formula  space group  functional  remark  result
tetragonal Mg4IrZn3  P4/mmm  ML-r²SCAN  -  intraband plasma frequency 6.37 eV
Ir(111) on HfC(001) (rock salt structure)  -  ML-r2SCAN+rVV10  this method failed a lab check  work of separation (WoS) 3.53 J/m²
Ni3Sb/β-Ga2O3 (010) interface  -  ML-r2SCAN with HSE06 band edges  this method failed a lab check  Schottky barrier to the conduction band 0.97 eV
amorphous Fe63Sc37 oxide  -  ML-r2SCAN with HSE06's shift  a learned potential made the glass; this method failed a lab check  estimated Tauc bandgap E_g 4.08 eV